Zn3V4(TeO4)6 (P-1); ML-r2SCAN+U; bulk modulus B 57 GPa
ZnAuSi (Ama2); ML-DFT (r2SCAN); bulk modulus B 99 GPa
LiEuZrO4 (P6522); ML-DFT (r2SCAN); bulk modulus B 127 GPa
Fe6Si2P (P-62m); ML-DFT (r2SCAN); bulk modulus B 193 GPa
Y2HfIn (P4/mmm); ML-DFT (r2SCAN); bulk modulus B 63 GPa
Ti3Zn2 (P4/nmm); ML-DFT (r2SCAN); bulk modulus B 115 GPa
BaSr4Te5 (I4/mmm); ML-r2SCAN+rVV10; bulk modulus B 35 GPa
Tl2Cu3Cl2F6 (C2/m); ML-r2SCAN+U; bulk modulus B 24 GPa
Ag2Au2Ga3 (C2/m); ML-DFT (r2SCAN); bulk modulus B 92 GPa
La4CuGe3 (Pmm2); ML-DFT (r2SCAN); bulk modulus B 59 GPa
LaYPd4Ga2 (P-6m2); ML-DFT (r2SCAN); bulk modulus B 97 GPa
Zr6Zn4NiPd6Ru5 (Immm); ML-DFT (r2SCAN); bulk modulus B 179 GPa
Ba3InRh2O9 (P-3m1); ML-DFT (r2SCAN); bulk modulus B 154 GPa
Ti4Sb3 (I-43d); ML-DFT (r2SCAN); bulk modulus B 104 GPa
FrAu (Pm-3m); ML-DFT (r2SCAN); bulk modulus B 19 GPa
Sn4Cr3 (R-3m); ML-DFT (r2SCAN); bulk modulus B 58 GPa
Ti3Sb2(VO4)6 (R3); ML-DFT (r2SCAN); bulk modulus B 30 GPa
YRuSnGe2 (I-4m2); ML-DFT (r2SCAN); bulk modulus B 106 GPa
Na2HgP2Se3 (R3m); ML-r2SCAN+rVV10; bulk modulus B 26 GPa
BiNbO2 (R-3m); ML-r2SCAN+U; bulk modulus B 142 GPa
RbSnS2 (R-3m); ML-r2SCAN+rVV10; bulk modulus B 43 GPa
C7H7RbCoN2F4 (C2/c); ML-r2SCAN+rVV10; bulk modulus B 19 GPa
Er14Mg8Ag3Au7 (Amm2); ML-DFT (r2SCAN); bulk modulus B 69 GPa
CuSr6MnO8 (P-4m2); ML-r2SCAN+U; bulk modulus B 99 GPa